Within ML-r2SCAN+rVV10, BiBr (space group C2/m) (at 300 K) is found to have an isotopically pure lattice thermal conductivity of 0.9 W/(m K). Within ML-r2SCAN+rVV10, Sr₂Ca₄Be₃As₆ (space group C2/m, #12) (temperature: 300) is found to have a mean lattice thermal conductivity with one isotope of each element at 300 K by the Boltzmann equation in r2SCAN of 3.2 W/(m K). Within ML-r²SCAN, Pb2Ho3O6Br (space group P21/m) (at 300 K) is found to have an isotopically pure lattice thermal conductivity of 2.5 W/(m K). Within ML-r2SCAN+rVV10, MoO₃ (space group Pnma, #62) is found to have a mean lattice thermal conductivity with one isotope of each element at 300 K by the Boltzmann equation in r2SCAN of 8 W/(m K). Within ML-r2SCAN+rVV10, Cs2SrSe2 (space group R-3m) (temperature: 300) is found to have a mean lattice thermal conductivity with one isotope of each element at 300 K by the Boltzmann equation in r2SCAN of 1.1 W/(m K). Within ML-r²SCAN, RbGaSi₅AgAs₇ (space group Pbam, #55) is found to have a mean lattice thermal conductivity with one isotope of each element at 300 K by the Boltzmann equation in r2SCAN of 1.5 W/(m K). ZnAl₄As₄S (space group R3m, #160) was studied in ML-r²SCAN, where its mean lattice thermal conductivity with one isotope of each element at 300 K by the Boltzmann equation in r2SCAN equals 23 W/(m K). Within ML-r2SCAN+rVV10, CsAsS₂ (space group R3̄m, #166) (temperature: 300 K) is found to have an isotopically pure lattice thermal conductivity of 0.8 W/(m K). Within ML-r²SCAN, Y2ZrB6WO17 (space group I-4) (at 300 K) is found to have an isotopically pure lattice thermal conductivity of 8 W/(m K). KGaBiS₁₂ (space group P2₁, #4) (temperature: 300 K) was studied in ML-r2SCAN+rVV10, where its isotopically pure lattice thermal conductivity equals 0.4 W/(m K). Within ML-r²SCAN, CsAg₂I₃ (space group Pnma, #62) (temperature: 300) is found to have a mean lattice thermal conductivity with one isotope of each element at 300 K by the Boltzmann equation in r2SCAN of 0.24 W/(m K). Within ML-r²SCAN, Cu2GaAlO4 (space group P-3m1) is found to have a mean lattice thermal conductivity with one isotope of each element at 300 K by the Boltzmann equation in r2SCAN of 38 W/(m K). Within ML-r2SCAN+rVV10, Ag2InBTe4 (space group I-4) (temperature: 300) is found to have a mean lattice thermal conductivity with one isotope of each element at 300 K by the Boltzmann equation in r2SCAN of 1.0 W/(m K). Within ML-r2SCAN+U, Ba2RhTaO6 (space group P1) (at 300 K) is found to have an isotopically pure lattice thermal conductivity of 4 W/(m K). LaBeCdSe₄ (space group P1̄, #2) (temperature: 300) was studied in ML-r2SCAN+rVV10, where its mean lattice thermal conductivity with one isotope of each element at 300 K by the Boltzmann equation in r2SCAN equals 1.2 W/(m K). Within ML-r²SCAN, Y2TeO6 (space group P212121) (at 300 K) is found to have an isotopically pure lattice thermal conductivity of 5 W/(m K). Within ML-r²SCAN, BaFeAsO (space group P63mc) (at 300 K) is found to have an isotopically pure lattice thermal conductivity of 7 W/(m K). Y(CO₃)(OH) (space group P2₁2₁2₁, #19) (temperature: 300 K) was studied in ML-r²SCAN, where its isotopically pure lattice thermal conductivity equals 2.9 W/(m K). Within ML-r2SCAN+rVV10, Ga₇Te₁₀ (space group R32, #155) is found to have a mean lattice thermal conductivity with one isotope of each element at 300 K by the Boltzmann equation in r2SCAN of 1.3 W/(m K). CuMg₁₄AlO₁₆ (space group Pmmm, #47) was studied in ML-r²SCAN, where its mean lattice thermal conductivity with one isotope of each element at 300 K by the Boltzmann equation in r2SCAN equals 11 W/(m K). Ba₃MnSb₂O₉ (space group P3̄m1, #164) (temperature: 300 K) was studied in ML-r2SCAN+U, where its isotopically pure lattice thermal conductivity equals 5 W/(m K). Within ML-r²SCAN, SrIn₂P₂ (space group R3̄m, #166) is found to have a mean lattice thermal conductivity with one isotope of each element at 300 K by the Boltzmann equation in r2SCAN of 8 W/(m K). ordered Sn₀.₇₅Ge₀.₂₅Se (space group R3m, #160) was studied in ML-r2SCAN+rVV10, where its mean lattice thermal conductivity with one isotope of each element at 300 K by the Boltzmann equation in r2SCAN equals 1.6 W/(m K). Within ML-r²SCAN, Ca2InRuO6 (space group P21/c) (at 300 K) is found to have an isotopically pure lattice thermal conductivity of 5 W/(m K).